compound & space group & case & theory & remark & defect formation energy at the valence band maximum (q = 0) [eV] \\
\hline
Ba2ZnGe2O7 & P-421m & Cl on O's site, in the growth that favours it most & ML-r2SCAN with HSE06 band edges & further charges may be stable & 2.60 \\
MgHg3Te4 & P-43m & Dy on Hg's site, in the growth that favours it most & ML-r2SCAN+rVV10 with HSE06 band edges & further charges may be stable & 1.37 \\
Ba2GaGeN & P21/m & Sb on Ge's site, in the growth that favours it most & ML-r2SCAN+rVV10 with HSE06 band edges & further charges may be stable & 0.44 \\
Ga₄SiO₈ & C2/m, #12 & N incorporated on the O sublattice, growth conditions giving the lowest defect formation energy & ML-r2SCAN with HSE06 band edges & further charges may be stable & 2.74 \\
sillenite-type bismuth silicon oxide & - & Ni incorporated on the Bi sublattice, growth conditions giving the lowest defect formation energy & ML-r2SCAN with HSE06 band edges & further charges may be stable & 1.99 \\
KBa₂LiSb₂ & P6₃/mmc, #194 & Li-on-Ba antisite, growth conditions giving the lowest defect formation energy & ML-r2SCAN+rVV10 with HSE06 band edges & further charges may be stable & 1.50 \\
Li₂(OH)I & Pnma, #62 & S incorporated on the O sublattice, growth conditions giving the lowest defect formation energy & ML-r2SCAN with HSE06 band edges & further charges may be stable & 1.59 \\
Be₂Si₂AsP₃ & C2, #5 & O incorporated on the P sublattice, growth conditions giving the lowest defect formation energy & ML-r2SCAN with HSE06 band edges & further charges may be stable & 3.34 \\
Cu2AlGaS4 & I-4 & S vacancy, in the growth that favours it most & ML-r2SCAN with HSE06 band edges & further charges may be stable & 1.88 \\
Bi₇Ta₃O₁₈ & P1, #1 & Sn incorporated on the Bi sublattice, growth conditions giving the lowest defect formation energy & ML-r2SCAN with HSE06 band edges & further charges may be stable & 1.90 \\
Ge₄Te₃Se & R3m, #160 & Sb incorporated on the Ge sublattice, growth conditions giving the lowest defect formation energy & ML-r2SCAN+rVV10 with HSE06 band edges & further charges may be stable & 0.68 \\
MgZnTe₂ & Pmn2₁, #31 & interstitial Li atom, growth conditions giving the lowest defect formation energy & ML-r2SCAN+rVV10 with HSE06 band edges & further charges may be stable & 1.80 \\
ScIn7N8 & Cm & interstitial N, in the growth that favours it most & ML-r2SCAN with HSE06 band edges & further charges may be stable & 3.88 \\
Mg₃Se₂S & Cc, #9 & F incorporated on the S sublattice, growth conditions giving the lowest defect formation energy & ML-r2SCAN+rVV10 with HSE06 band edges & further charges may be stable & 1.99 \\
Cd₃BeS₄ & P4̄3m, #215 & Li incorporated on the Be sublattice, growth conditions giving the lowest defect formation energy & ML-r2SCAN with HSE06 band edges & further charges may be stable & 1.13 \\
Mg₃ZnS₄ & P4̄3m, #215 & Al incorporated on the Zn sublattice, growth conditions giving the lowest defect formation energy & ML-r2SCAN with HSE06 band edges & further charges may be stable & 1.31 \\